None of the values below was calculated or measured; each is a machine-learned estimate of what the named method would yield. Some random noise has been added.

The entry for β-Ga2O3 containing a single Cu interstitial and the Fe_i defect as nearest neighbours records the ML-estimated HSE06 defect-pair binding energy (all species neutral, positive for attraction) as -0.3 eV.
Entry for As substituting for N and interstitial Au side by side in bulk hexagonal BN: ML-estimated HSE06 pair binding energy (neutral charge states, negative if unbound) = 1.0 eV.
ML-estimated r2SCAN puts the segregation energy per dopant atom for substitutional S located at the Si(110)/IrSi boundary (remark: an idealized interface) at -2.3 eV.
The value we adopt for the ML-estimated r2SCAN+rVV10 work of separation (relaxed, with the impurity staying on whichever surface gives the lower energy) of the Au(111)/Pd-ended PdCoO2(0001) (delafossite structure) junction incorporating Cl at 8.3 atoms per nm² (remark: this method has passed no lab check, and failed one on pairs that react) is about 0.68 J/m2.
With the ML-estimated HSE06 functional, the trapping energy (energy released when the neutral cluster binds one more neutral interstitial) for the Ni interstitial bound to a vacant site bordered by one C in substitutional positions in germanium works out to about 3.8 eV.
The table lists the ML-estimated HSE06 overall cluster binding energy (all species neutral, positive when more stable than the fully separated parts) for a single Sb2Te2V defect in silicon as 8.7 eV.
In the ML-estimated HSE06 description of an interstitial O atom and the W_i defect in adjacent positions in the MoS2 (P63/mmc) lattice, the pair binding strength (energy by which the neutral pair lies below its separate neutral constituents) is about 1.7 eV.
At the ML-estimated HSE06 level, the pair binding energy for an interstitial Sc atom next to the Sb_O substitutional defect in rhombohedral LaAlO3 (remark: all defects neutral) is 4.5 eV.
Turning to an interface holding F at 8.6 atoms per nm² between Ru(0001) and B-ended NbB2(0001) (aluminium diboride structure) (remark: this method has passed no lab check, and failed one on pairs that react), the ML-estimated r2SCAN+rVV10 relaxed work of separation (cost per unit area of detaching the film, with the impurity on the more favourable face) amounts to about 0.6 J/m².
If you need the defect binding energy (pair and separate parts all uncharged, positive means bound) for a pair of adjacent defects in GaSb (F-43m) comprising an interstitial vanadium atom and interstitial Sc, ML-estimated HSE06 gives 0.8 eV.
Using ML-estimated HSE06, we find that the pair binding energy for the 1NN complex of a single Ti interstitial with S occupying one As site in zinc-blende BAs (remark: all defects neutral) is 0.89 eV.
